Compound, Symmetry, Functional, Result
PaUTi, P-6m2, ML-r2SCAN, plasma frequency 3.2 eV
Nb₃Ga₂ contact on GaN(10-10), -, ML-r2SCAN, interface energy 1.8 J m-2